Predictions of a model fitted to DFT (not simulated directly).

Calculations on the Sb_Sc + Sc_Sb antisite pair in ordered ScSb₀.₅As₀.₅ (R-3) (charge: 0) with ML-r²SCAN yield a close anti-site pair energy of 5.77 eV.

Calculations on Ga and Th on each other's sites in Er2Th2Al3Ga2Os (R3m) (charge: 0) with ML-r²SCAN yield a close anti-site pair energy of 2.38 eV.